Surrogate-model predictions for real and hypothetical materials.

Compound & Space group & System & Method & Remark & Result \\
\hline
monoclinic SiO2 & #9 & C_O center & ML-HSE06 & further charges may be stable & transition level ε(0/+) measured from the VBM 2.1 eV \\
orthorhombic Ba2Ta2TeO10 & #61 & vacancy-mediated Ba self-diffusion, ion charge: 2, path: the easiest & ML-HSE06 on a learned potential's paths & - & migration energy 1.4 eV \\
tetragonal RhPd2Pt2 & #139 & (103) face & ML-r2SCAN & - & work function 5.1 eV \\
Pd6SbAs2 & C2/m & - & ML-r2SCAN & - & elastic shear modulus 26 GPa \\